These calculated values have been blurred a little, so none is exact

Crystal  Space group  Case  Theory  Remark  Result
monoclinic HfO₂  P2₁/c  Al on the Hf site adjacent to Ta on the Hf site (AlHf–TaHf)  approximate HSE06 hybrid DFT  -  binding energy E_b for neutral defects (isolated defects minus complex) 4.34 eV
beta-Ga₂O₃  -  Be on the Ga site adjacent to C on the O site (BeGa–CO)  approximate HSE06 hybrid DFT  -  binding energy E_b for Be_Ga⁻ + C_O⁴⁺ → (Be_Ga-C_O)³⁺ (isolated defects minus complex) 2.51 eV
wurtzite GaN  -  O on the N site adjacent to a vacancy on the N sublattice (ON–VN)  approximate HSE06 hybrid DFT  -  (2+/+) CTL above the VBM 2.65 eV
Y3Al5O12  Ia-3d  Br migration by the interstitial mechanism, garnet, charge +1  approximate r2SCAN meta-GGA  -  migration energy (E_m) for three-dimensional transport 0.83 eV
ordered ferroelectric HfZrO₄  Pc  migration of the S interstitial, doubly negative  approximate r2SCAN meta-GGA  In r2SCAN a form with the displaced host atom further from the guest, or the host further rearranged, lies up to 0.2 eV below the lowest compact form  migration barrier in the (0 1 0) plane 1.16 eV
diamond cubic Si  -  Au substitutional adjacent to a S substitutional (AuSi–SSi)  approximate HSE06 hybrid DFT  -  binding energy E_b for Au_Si⁻ + S_Si⁺ → (Au_Si-S_Si)⁰ (isolated defects minus complex) 2.09 eV
h-BN  P6₃/mmc  C on the N site adjacent to O on the N site (CN–ON)  approximate HSE06 hybrid DFT  -  binding energy E_b for C_N⁰ + O_N⁺ → (C_N-O_N)⁺ (isolated defects minus complex) 0.3 eV
beta-Si3N4  P63/m  C on N's site next to interstitial H  approximate HSE06 hybrid DFT  -  (0/2−) CTL below the CBM 1.54 eV